Surrogate-model predictions

Calculations on Ibam V6Si5(010) on P63/mmc Ti(10-10) with ML-r²SCAN+rVV10 yield an ideal work of separation of 4.81 J/m^2.
With ML-r²SCAN+rVV10, we obtain for a film of Sn (101) [I41/amd] on BaWO4 (101) [I41/a] (remark: this method failed a lab check: work of separation) an ideal work of separation of 0.36 J/m^2.
With ML-r²SCAN+rVV10, we obtain for I-4 Ni3P(110) on R32 Ni3S2(21-31) an ideal work of separation of 1.54 J/m^2.
Calculations on a film of ErAs (100) [Fm-3m] on RuO2 (101) [P42/mnm] with ML-r²SCAN+rVV10 yield an ideal work of separation of 1.89 J/m^2.
Calculations on a film of LuIr2 (100) [Fd-3m] on LaOCl (001) [P4/nmm] with ML-r²SCAN+rVV10 (remark: this method failed a lab check: work of separation) yield an ideal work of separation of 0.66 J/m^2.
With ML-r²SCAN+rVV10, we obtain for a film of NiSb (0001) [P63/mmc] on Ca4Bi2O (001) [I4/mmm] (remark: this method failed a lab check: work of separation) an ideal work of separation of 1.5 J/m^2.
Calculations on a film of MoTe2 (0001) [P63/mmc] on Au2O3 (010) [Fdd2] with ML-r²SCAN+rVV10 yield an ideal work of separation of 0.84 J/m^2.
With ML-r²SCAN+rVV10, we obtain for a film of Te2O5 (10-1) [P21] on RbTbS2 (10-14) [R-3m] an ideal work of separation of 0.97 J/m^2.